Rough figures, taken from calculations and perturbed at random

[approximate HSE] wurtzite GaN, Cd–Be complex (Cd_Ga–Be_Ga): binding energy of the complex (isolated defects minus complex) for n-type limit, E_F = E_c = -0.3 eV
[approximate HSE] zinc-blende GaAs (F-43m), Sn on Ga's site next to Sn on Ga's site: binding energy of the complex (isolated defects minus complex) for p-type limit, E_F = E_v = -0.7 eV